# Output of a DFT surrogate for known or invented materials

ML-r2SCAN+U predicts that RbNpSbO$_6$ (Imma) has an E$_{form}$ of -2.35 eV atom⁻¹.
ML-BEEF-vdW, on RPBE's structures predicts that the HfRh$_3$Zn$_2$ (0001) surface (P-3m1) has a H adsorption energy (BEEF-vdW) of -0.26 eV.